CuAu(101) on BN(110) (zinc blende structure)
functional: ML-r2SCAN+rVV10 with HSE06 band edges
electron barrier: 2.66 eV

Ce (001) in contact with La-terminated La₂SiO₅ (010)
functional: ML-r2SCAN+rVV10 with HSE06 band edges
electron barrier: 1.34 eV

Ga (010) in contact with BaO (001)
functional: ML-r2SCAN+rVV10 with HSE06 band edges
electron barrier: 1.33 eV

Li (110) in contact with SrHfO₃ (001)
functional: ML-r2SCAN+rVV10 with HSE06 band edges
electron barrier: 0.92 eV

Ta (110) in contact with TiO2-terminated BaTiO₃ (001)
functional: ML-r2SCAN+rVV10 with HSE06 band edges
electron barrier: -0.04 eV

Tl (0001) in contact with ThO₂ (111)
functional: ML-r2SCAN+rVV10 with HSE06 band edges
electron barrier: 2.25 eV

Sr (001) in contact with BeO (11−20)
functional: ML-r2SCAN+rVV10 with HSE06 band edges
electron barrier: 3.37 eV

Rh (001) in contact with corundum-type Ga₂O₃ (0001)
functional: ML-r2SCAN+rVV10 with HSE06 band edges
electron barrier: 1.87 eV

TiN (001) in contact with MgCO₃ (10−14)
functional: ML-r2SCAN+rVV10 with HSE06 band edges
electron barrier: 1.39 eV

Au (001) in contact with NaF (001)
functional: ML-r2SCAN+rVV10 with HSE06 band edges
electron barrier: 4.86 eV

Sb (0001) in contact with Sn-terminated SrSnO₃ (010)
functional: ML-r2SCAN+rVV10 with HSE06 band edges
electron barrier: 1.05 eV

Pt (111) in contact with NaTaO₃ (010)
functional: ML-r2SCAN+rVV10 with HSE06 band edges
electron barrier: 1.32 eV

NiAl (110) in contact with LaGaO₃ (100)
functional: ML-r2SCAN+rVV10 with HSE06 band edges
electron barrier: 1.78 eV

Zn(0001) on CeO2(110) (fluorite structure)
functional: ML-r2SCAN+rVV10 with HSE06 band edges
electron barrier: 0.90 eV

CuZn(110) on LiAlO2(100) (γ-LiAlO2 structure)
functional: ML-r2SCAN+rVV10 with HSE06 band edges
electron barrier: 2.64 eV

Pt₃Sn (111) in contact with KTaO₃ (110)
functional: ML-r2SCAN+rVV10 with HSE06 band edges
electron barrier: 0.02 eV

Y (0001) in contact with α-silicon nitride-type Si₃N₄ (10−10)
functional: ML-r2SCAN+rVV10 with HSE06 band edges
electron barrier: 3.28 eV

AgMg(110) on Si3N4(10−10) (β-silicon nitride structure)
functional: ML-r2SCAN+rVV10 with HSE06 band edges
electron barrier: 3.33 eV

Zr (0001) in contact with Sc₂O₃ (110)
functional: ML-r2SCAN+rVV10 with HSE06 band edges
electron barrier: 1.22 eV

Pb (111) in contact with Ca-terminated CaSnO₃ (010)
functional: ML-r2SCAN+rVV10 with HSE06 band edges
electron barrier: 0.75 eV

Ru (0001) in contact with Si₂N₂O (110)
functional: ML-r2SCAN+rVV10 with HSE06 band edges
electron barrier: 4.23 eV

Cu (111) in contact with baddeleyite-type ZrO₂ (111)
functional: ML-r2SCAN+rVV10 with HSE06 band edges
electron barrier: 1.37 eV

Cd (0001) in contact with LiTaO₃ (10−10)
functional: ML-r2SCAN+rVV10 with HSE06 band edges
electron barrier: 0.94 eV

Hf(0001) on SiO2(101) (α-cristobalite structure)
functional: ML-r2SCAN+rVV10 with HSE06 band edges
electron barrier: 3.05 eV

Rh (001) in contact with NaCl (001)
functional: ML-r2SCAN+rVV10 with HSE06 band edges
electron barrier: 2.67 eV

Ag (111) in contact with ScPO₄ (100)
functional: ML-r2SCAN+rVV10 with HSE06 band edges
electron barrier: 1.95 eV

Pt₃Sn (111) in contact with LaScO₃ (100)
functional: ML-r2SCAN+rVV10 with HSE06 band edges
electron barrier: 3.02 eV

Ca (001) in contact with BiOCl (001)
functional: ML-r2SCAN+rVV10 with HSE06 band edges
electron barrier: -0.13 eV

W (110) in contact with MgWO₄ (−111)
functional: ML-r2SCAN+rVV10 with HSE06 band edges
electron barrier: 0.84 eV

CuZn (110) in contact with Ta₂O₅ (110)
functional: ML-r2SCAN+rVV10 with HSE06 band edges
electron barrier: 1.68 eV

Pt (111) in contact with Si-terminated La₂SiO₅ (010)
functional: ML-r2SCAN+rVV10 with HSE06 band edges
electron barrier: 3.19 eV

Cu (111) in contact with Sr-terminated SrZrO₃ (010)
functional: ML-r2SCAN+rVV10 with HSE06 band edges
electron barrier: 2.11 eV